Estimates, from a fitted model

# ML-estimated coefficient of thermal conductivity [W/(m K)]; ML-estimated volume per atom [Å³/atom]
Li$_{2}$SiS$_{3}$ | 4.29 19.3
GdIO | 2.73 25
cadmium manganese telluride Cd$_{0.32}$Mn$_{0.68}$Te | 1.75 31
Ge$_{3}$B$_{4}$O$_{12}$ | 9.0 11.6
gallium cobalt sulfide Ga$_{2}$CoS$_{4}$ | 4.81 19.9
CrSn0.75Ge0.25Te3 | 0.92 28
yttrium titanium cadmium sulfide Y$_{2}$TiCdS$_{6}$ | 1.15 22
CeCuNi$_{4}$ intermetallic | 22.8 13.8
Te$_{4}$SiSe$_{4}$ [Pbam] | 0.85 30
AgBr$_{0.8}$I$_{0.2}$ | 0.318 26
Cr3NiTeO10 | 5.5 10.5
SmFO | 4.87 14.2
Ti$_{2}$Os$_{4}$Br$_{2}$O$_{11}$ | 4.66 14.2
chromium tin selenide CrSnSe$_{3}$ [R-3] | 1.72 24
K$_{3}$Tm$_{5}$SeO$_{8}$ | 2.52 16.7
GaTe3Sb | 0.74 32
CdBi2Se4 | 0.78 28
chromium aluminum oxide CrAlO$_{3}$ | 8.2 9.0
Ba1.8Sr0.2CdWO6 | 2.21 14.6
rubidium gadolinium platinum iodide Rb$_{2}$Gd$_{3}$PtI$_{15}$ | 0.454 43
B2CdS4 [Fd-3m] | 3.94 17.0
copper ruthenium carbide CuRu$_{0.0481}$C$_{0.9129}$ | 10.2 11.4
LaBrSi$_{2}$ [I-42m] | 13.0 24
Er$_{2}$Gd$_{2}$Lu$_{2}$Si$_{6}$O$_{21}$ | 3.26 12.8